Estimates, from a fitted model

For each compound: ML-estimated band gap [eV]; ML-estimated bulk modulus [gigapascals]; ML-estimated point of fusion [kelvin]
MgMnTe4O10 3.20 53 1064
Mn3HoB4O12 2.37 163 1637
NaP3H2O9 7.61 31.1 689
CuPS0.9Se2.1 1.81 28.8 782
In2NiTe4 0.61 28.8 944
Mn0.1Zn1.9GeO4 4.33 118 1632
Zn0.7Hg0.3Te 1.15 46.8 1226
Tl2Se2.8S0.2 1.20 22.8 629
Na2Mn2Ge2O7 3.27 79 1331
Ga2CsCl7 5.95 10.4 470
Er0.69Hg0.1Sb0.9Te0.31 0.49 60 1535
GaVO4 3.03 111 1305
GdV0.95Ti0.05O4 3.66 123 1965
Al2SiPbSe6 2.29 32.8 1139
LaPO 0.78 90 1897
Eu2S0.25W0.75O6 2.91 133 1761